ML-DFT (r2SCAN) gives the (10-11) face of TbAl3B2 (P6/mmm) a surface energy σ of 1.46 J/m².
ML-DFT (r2SCAN) gives crystalline IrLu/ZrO2, with 2 O/nm² at the interface (remark: a learned potential made the glass) a rigid work of separation of 4.69 J/m².